These calculated values have been blurred a little, so none is exact

With approximate HSE06, we obtain for the (V_O–Hᵢ) defect complex in anatase (TiO₂) (remark: the atom fills the vacancy) a binding energy Eb (Fermi level at the conduction band minimum, isolated defects minus complex) of 0.69 eV.

With approximate HSE06, we obtain for the (C_Ga–V_Ga) defect complex in hexagonal GaN a binding energy Eb ((C_Ga-V_Ga)⁰ formed from C_Ga⁺ + V_Ga⁻, isolated defects minus complex) of 1.84 eV.